Machine-learning estimates, not calculations

crystal & space group & case & functional & result \\
\hline
HfO2 & Pca21 & interstitial Si in the -2 charge state, polar orthorhombic & ML-estimated r2SCAN & energy barrier for diffusion (excluding formation) 1.05 eV \\
alpha-Al2O3 & R-3c & N_O substitution beside Be on the Al site & ML-HSE06 & binding energy associated with Be_Al(+1) + N_O(+3) → Be_Al–N_O(+4) 2.56 eV \\
Si & Fd-3m & Zr in interstitial configuration in charge state +2, diamond-cubic & ML-predicted HSE06 & migration barrier 1.92 eV \\
wurtzite AlN & - & Ga_Al-Mn_Al complex & ML-estimated HSE06 & charge-conserving binding energy for Ga_Al(0) + Mn_Al(+2) → Ga_Al–Mn_Al(+2) -0.01 eV \\